Estimates, from a fitted model

Columns: ML-estimated elastic modulus [GPa]; ML-estimated Debye temperature [kelvin]
Ba2NiN2 (I4/mmm): 64 239
EuHo2NbO7: 201 421
Nb2RhS: 188 310
Cu2Ga0.06Ge0.94Se3: 56 240
disilicon carbide: 310 930
SiZr3S4 (R3m): 155 413
dinickel germanide: 135 339
AlCr4Co6Si: 274 489
Ag2Ge0.99In0.01S3: 41.1 211
Zr2Pt: 98 204
Hf0.9Pt0.1B2: 474 619
GdSbO4: 162 407
Hf0.4V0.6B2: 553 845
Ga0.01Ge0.99Te: 54 216
Ti0.07V0.93C: 446 919
InNOTe3: 36.9 170